These calculated values have been blurred a little, so none is exact.

Density functional theory with approximate r2SCAN meta-GGA puts the upper bound on the 3D migration barrier for vanadium migration by the interstitial mechanism in AlN (P63mc, wurtzite, charge +2, unpaired electrons: 3) (remark: r2SCAN's barrier changed by +0.47 eV from the smaller supercell to the larger, so it may not be converged in the cell's size) at 2.82 eV.
Based on approximate r2SCAN meta-GGA, the upper bound on the 3D migration barrier for diffusion of Al-site In via Al vacancies in wurtzite AlN (q = -3) is estimated at 2.87 eV.
In this work, the upper bound on the 3D migration barrier for Ni hopping between interstitial positions in zircon-type ZrSiO4 (q = +2, unpaired electrons: 2) at the approximate r2SCAN meta-GGA level is about 2.09 eV.
Turning to diffusion of Hf-site Y via Hf vacancies in polar orthorhombic HfO2 (q = -5) (remark: The r2SCAN search in the smaller supercell gave a path whose top lies 0.7 eV above this path's highest saddle in that same cell; The guest and the vacancy have formal charges of one sign, so they may repel, and be kept together only by the definition), the approximate r2SCAN meta-GGA upper bound on the 3D migration barrier amounts to 4.23 eV.
Applied to La hopping between interstitial positions in zircon-type HfSiO4 (q = +3), approximate r2SCAN meta-GGA gives the upper bound on the 3D migration barrier as 2.78 eV.
The approximate r2SCAN meta-GGA result for the upper bound on the 3D migration barrier of Sn migration by the interstitial mechanism in GaN (P63mc, wurtzite, charge +2) is 2.2 eV.
The approximate r2SCAN meta-GGA value of the upper bound on the 3D migration barrier for Be hopping between interstitial positions in ordered zinc-blende InGaAs2 (q = +2) is about 0.88 eV.
In approximate r2SCAN meta-GGA, the upper bound on the 3D migration barrier associated with Zr hopping between interstitial positions in wurtzite GaN (q = +4) (remark: In r2SCAN a form with the displaced host atom further from the guest, or the host further rearranged, lies up to 0.2 eV below the lowest compact form) is about 1.54 eV.
For P migration by the interstitial mechanism in GeO2 (P42/mnm, rutile, charge +5) (remark: r2SCAN's barrier changed by +0.40 eV from the smaller supercell to the larger, so it may not be converged in the cell's size), approximate r2SCAN meta-GGA gives the upper bound on the 3D migration barrier as about 2.52 eV.
[approximate r2SCAN meta-GGA] The upper bound on the 3D migration barrier for In hopping between interstitial positions in 4H-SiC (q = +1) is 3.70 eV.
This section concerns Sb migration by the interstitial mechanism in HfZrO4 (Pc, ordered ferroelectric, charge -1) (remark: In r2SCAN a form with the displaced host atom further from the guest, or the host further rearranged, lies up to 0.4 eV below the lowest compact form), whose upper bound on the 3D migration barrier in approximate r2SCAN meta-GGA is about 2.68 eV.
The entry for W hopping between interstitial positions in hexagonal La2O3 (q = +6) records the approximate r2SCAN meta-GGA upper bound on the 3D migration barrier as 3.3 eV.
Estimated upper bound on the 3D migration barrier for diffusion of Si-site Ge via Si vacancies in C54 TiSi2 (approximate r2SCAN meta-GGA): about 0.30 eV.
In approximate r2SCAN meta-GGA, the upper bound on the 3D migration barrier associated with Br hopping between interstitial positions in zircon-type ZrSiO4 (q = +1) is about 1.02 eV.
In approximate r2SCAN meta-GGA, the upper limit on E_mig for (2 0 -1) in-plane diffusion associated with La hopping between interstitial positions in θ-Al2O3 (q = +3) is 2.62 eV.
According to approximate r2SCAN meta-GGA, the upper bound on the 3D migration barrier for Ti migration by the interstitial mechanism in Ga2O3 (C2/m, β-phase, charge +4) equals 2.13 eV.
At the approximate r2SCAN meta-GGA level, the upper bound on the 3D migration barrier for Be hopping between interstitial positions in β-Ga2O3 (q = +2) is about 1.29 eV.
The short answer is that the approximate r2SCAN meta-GGA upper bound on the 3D migration barrier for B hopping between interstitial positions in zircon-type HfSiO4 (q = +3) is 3.1 eV.
